Rough figures, taken from calculations and perturbed at random.

What does approximate HSE06 give for the migration barrier (along [1 -1 -1]) of diffusion of O-site N via O vacancies in Al5O12Y3 (No. 230, garnet, q=-1) (remark: At the highest saddle the closed shell isn't the lowest electronic state)? 3.1 eV.
Our approximate r2SCAN estimate of the transition level above valence band (0/-2) for interstitial H next to interstitial H in HfSiO4 (I41/amd) is about 5.0 eV.
Entry for Be incorporated on Ge or Si sites at the boundary between the Ge layer and the underlying Si(110) (0.8×10¹⁴ per cm²): approximate r2SCAN segregation energy (from the interior of Si) = about -1.1 eV.
With approximate HSE06, the binding energy (positive if they attract) (between neutral defects) for the La_Al-V_O complex in corundum (Al2O3) is 1.0 eV.
Checked the approximate HSE06 transition level above valence band (+1/0) for the C_i-C_i complex in 4H-CSi and got 0.79 eV.
